Estimates for ideal, clean interfaces

At the ML-predicted r2SCAN+rVV10 level, LiRhO₂(101̄4) with an AgInS₂(110) overlayer shows an ideal work of separation of 1.24 J m-2.
According to ML-predicted r2SCAN+rVV10, Fe₃Al₂Si₄(001) with a NiSi(111) overlayer has an ideal work of separation of 3.79 J m-2.
According to ML-predicted r2SCAN+rVV10, CaTiO₃(100) with a Cu₃TaSe₄(110) overlayer has an ideal work of separation of 0.81 J m-2.
According to ML-predicted r2SCAN+rVV10, ZnAl₂Se₄(100) with a WN(101̄0) overlayer (remark: this method failed a lab check: work of separation) has an ideal work of separation of 0.26 J m-2.
According to ML-predicted r2SCAN+rVV10, V₃Sb(110) with a Ni₃P(110) overlayer has an ideal work of separation of 4.67 J m-2.
At the ML-predicted r2SCAN+rVV10 level, Mo₃Al₂C(110) with a Mn₂Au(001) overlayer shows an ideal work of separation of 3.88 J m-2.
At the ML-predicted r2SCAN+rVV10 level, KMnF₃(100) with a Tl(0001) overlayer (remark: this method failed a lab check: work of separation) shows an ideal work of separation of 0.51 J m-2.
According to ML-predicted r2SCAN+rVV10, Fm-3m Rh(110) on P63/mmc ZrNi3(10-11) has an ideal work of separation of 5.26 J m-2.
At the ML-predicted r2SCAN+rVV10 level, RuS₂(100) with a CrB₄(100) overlayer (remark: this method failed a lab check: work of separation) shows an ideal work of separation of 3.24 J m-2.
According to ML-predicted r2SCAN+rVV10, LaRh₂(111) with a tetragonal MoO₂(101) overlayer has an ideal work of separation of 2.78 J m-2.
At the ML-predicted r2SCAN+rVV10 level, LaRh₂(100) with a MnAl(001) overlayer shows an ideal work of separation of 3.69 J m-2.
According to ML-predicted r2SCAN+rVV10, CaO(100) with a LaZn₅(112̄1) overlayer (remark: this method failed a lab check: work of separation) has an ideal work of separation of 0.96 J m-2.
According to ML-predicted r2SCAN+rVV10, K₂Se(110) with an YbIn(100) overlayer (remark: this method failed a lab check: work of separation) has an ideal work of separation of 0.82 J m-2.
According to ML-predicted r2SCAN+rVV10, P21/m HfS3(001) on Cc Cu2SiS3(010) has an ideal work of separation of 0.29 J m-2.
At the ML-predicted r2SCAN+rVV10 level, R-3m Bi4Se3(0001) on I4/mmm TiGa3(101) shows an ideal work of separation of 1.15 J m-2.
At the ML-predicted r2SCAN+rVV10 level, Ba₂ZrO₄(110) with a Pt₂Ge₃(100) overlayer (remark: this method failed a lab check: work of separation) shows an ideal work of separation of 1.24 J m-2.